Estimates, from a fitted model

# ML-estimated band-gap energy [eV]; ML-estimated melting temperature [K]
Ba4AgAl5S12 | 3.50 1420
LiLaSiSe4 | 2.77 1291
Cs2Al5Cd4IO15 | 4.06 1539
Ta2AgAsS10 | 1.72 974
Li0.8Zn0.2Ge1.6Ga0.4N3 | 3.56 1630
Cs2HgGe3Se8 | 2.17 881
tetragonal Sr2CoSbO6 [I4/mmm, No. 139] | 2.09 1868
CsLaMgSe3 | 3.07 1444
Cs3RbZnPd3S6 | 2.00 1119
Ag2CdSiTe4 | 1.43 984
Pb0.94Sn0.06Se0.97Te0.03 | 0.16 1281
Tl0.2Ag1.8In2S6Ge | 2.32 1081
Hf0.94Tl0.06Se3 | 1.02 1438
Si0.76Ge0.24Bi2O5 | 3.61 1325
ZnLaClO2 | 4.40 1544
AlTl2InTe4 | 1.05 1053
CsZnFeO3 | 2.72 1443
SrNd2Se5O14 | 4.40 1072
Sr1.88La0.12FeSbO6 | 2.35 1892
KYbSrS3 | 2.74 1707
MnSb1.9B0.1Se4 | 0.72 879
MnAl0.25Sb1.75Te4 | 0.42 873
BaAs2SeO8 | 4.52 1056
ordered BaSe0.5Te0.5 | 3.26 1975
CsLa0.06Ce0.94S2 | 2.56 1805
Ho0.48Yb0.52AlB14 | 0.51 2271
ZrBr2.27Cl0.6 | 1.04 823
CrCd0.25Zn0.75O4 | 2.22 1124
Li0.5Cd0.2625GePb1.4875S4 | 2.05 1012
orthorhombic AgCs2S2Se2V [Fddd, No. 70] | 1.58 977
Mo0.7Sb0.3S2 | 1.39 1245
Be0.21Zn0.79O | 3.91 1986